Predictions of a model fitted to DFT for possibly hypothetical materials.

According to ML-r2SCAN+rVV10, B4PdSr2Y (P-6m2, no. 187) has a plasma frequency ωp of 3.30 eV. At the ML-r2SCAN meta-GGA level, crystalline Sb on an amorphous ZrO2 substrate (remark: a learned potential made the glass; this method failed a lab check) shows a gate electrode EWF of 4.49 eV. According to ML-r2SCAN+rVV10, a rhombohedral BaTiO3 (11-20)/Zn2SnO4 (001) [spinel (100)] junction (remark: this method failed a lab check) has a W_sep of 1.37 J m-2. At the ML-r2SCAN meta-GGA level, the Cu–Zn exchange defect in AlCuS4Zn2 (I-42m, no. 121) (charge: 0) shows a ΔE for site exchange of a nearby atom pair of 0.33 eV. According to ML-r2SCAN+rVV10 with HSE06 band edges, the 1T-TaSe2/1L-ZrS3 contact (remark: this method failed a lab check) has a Schottky barrier height for electrons of 0.42 eV. According to ML-r2SCAN meta-GGA, Al53Au2BaGa9Mo12 (I4/mmm, no. 139) has a compression modulus of 124 GPa. According to ML-HSE06 hybrid DFT, the BiLaS3(10-1) surface (P2_1/c, no. 14) (from the bulk band edges) has an IP of 5.48 eV. At the ML-r2SCAN meta-GGA level, amorphous Si69Ge20Hf11 oxynitride with 59% N (remark: a learned potential made the glass) shows a static k value of 8.8. According to ML-HSE06 hybrid DFT, NaS2Sc (R-3m, no. 166) has an electronic contribution to the dielectric constant of 5.15. According to ML-DD-RSH-CAM, F incorporated on the S sublattice in AgGaS5Zn3 (P1, no. 1) (remark: further charges may be stable) has a (0/+) CTL above the VBM of 2.78 eV. At the ML-HSE06+D3 level, Se2TeY2 (Immm, no. 71) shows an estimated Eg of 2.06 eV. According to ML-HSE06 hybrid DFT, Al18SiBi4P14 (Cm) has an estimated Eg of 0.90 eV. According to ML-r2SCAN+rVV10, As8PaRbSr3Zn6 (Cc, no. 9) (remark: without LO-TO splitting) has a maximum zone-center phonon frequency (no LO-TO splitting) of 242 cm-1. According to ML-r2SCAN+rVV10, CsLiPd4Sr6Zn12 (R-3m, no. 166) has an estimated Eg of 0.00 eV. According to ML-r2SCAN meta-GGA, carbon in hexagonal close-packed cobalt at 650 K has a free energy change per solute atom on segregation from the bulk to grain boundaries of -0.55 eV. At the ML-r2SCAN+rVV10 level, a-Sr0.68Al0.32O1.16 (remark: a learned potential made the glass) shows a tensile modulus of 65 GPa.